Neural-network predictions for possibly hypothetical materials.

AgAs2LiMgZn (P-4m2), vanadium on the Li site / ML-r²SCAN+rVV10 with HSE06 band edges (remark: further charges may be stable) / (0/+) CTL above the VBM 0.49 eV
Y2MgTiNb2Ir2 (Cmmm) / ML-r2SCAN / G 47.6 GPa
CaO (calcium oxide) (Fm-3m), interstitial Ca (Ca_i) / ML-r²SCAN with HSE06 band edges (remark: further charges may be stable) / (0/+) CTL above the VBM 5.23 eV
C2H6P2S6 (P21/c) / ML-r²SCAN+rVV10 / estimated E_gap 2.77 eV